Machine-learning estimates, not calculations

We ran surrogate hybrid DFT (HSE06) on the complex formed by Hf-site In and Hf-site Ni (In$_{\mathrm{Hf}}$–Ni$_{\mathrm{Hf}}$) in baddeleyite-type HfO$_2$ and found that its binding energy (positive if they attract) (In_Hf(-1) + Ni_Hf(-1) → In_Hf–Ni_Hf(-2)) is -0.02 eV.